tetragonal SrZrP₂ (space group No. 129), Pᵢ center, at the allowed chemical potentials that minimize its formation energy; ML-r²SCAN with HSE06 band edges (remark: further charges may be stable); formation energy with Fermi level in mid gap 1.36 eV